# Approximate values from a learned model for known or invented materials

Calculations on a MoB(001) contact on rhombohedral Al2O3(01-12), coincidence cell 2 with ML-r2SCAN+rVV10 with HSE06 band edges (remark: this method failed a lab check) yield a ΦBn of 4.0 eV.
Calculations on an IrGe(011) contact on YCrO3(001) with ML-r2SCAN+rVV10 with HSE06 band edges (remark: this method failed a lab check) yield a ΦBn of 2.1 eV.
Calculations on the (131) Bi6GeS5 surface (C2/m) with ML-DFT (r2SCAN) yield a workfunction of 3.9 eV.
Calculations on a TiSi2(010) [Cmcm] contact on PbBrF(001) with ML-r2SCAN+rVV10 with HSE06 band edges (remark: this method failed a lab check) yield a ΦBn of 0.1 eV.
With ML-r2SCAN+rVV10 with HSE06 band edges, we obtain for As on Se's site in Tl3BSe3 (P21/m) (in the growth that favours it most) (remark: further charges may be stable) an E_form (EF at midgap) of 1.1 eV.
With ML-r2SCAN+D3, we obtain for amorphous As16Ge5Se79 (remark: a learned potential made the glass) a predicted Eg excluding tail states of 1.7 eV.
Calculations on Li14Zn7NiSn7Te23S7 (Cm) with ML-r2SCAN+rVV10 yield an elastic shear modulus of 13 GPa.
Calculations on a-P–Te (19 at.% P and 81 at.% Te) with ML-r2SCAN+rVV10 (remark: a learned potential made the glass) yield a Young's modulus E of 20 GPa.
Calculations on a-SiZrCaBOx (Si:Zr:Ca:B = 51:28:15:6) with ML-DFT (r2SCAN) (remark: a learned potential made the glass) yield a static k value of 9.
Calculations on the Al0.4375Ga0.5625As0.3125P0.6875/Al0.875Ga0.125As0.5625P0.4375 heterojunction, (001) orientation, at the in-plane lattice constant of GaAs with ML-HSE06 + SOC (remark: this method failed a lab check) yield a VBO (first layer − the second layer) of 0.2 eV.
With ML-r2SCAN+rVV10, we obtain for the (011) surface of YCdScSe4 (Imma) a surface formation energy of 0.7 J/m2.
With ML-HSE06 + SOC, we obtain for the GaAs/SiGe (Ge content 18.75%) heterojunction, (001) orientation, at the in-plane lattice constant of Si (remark: this method failed a lab check) a CBO (second layer − the first layer) of -0.3 eV.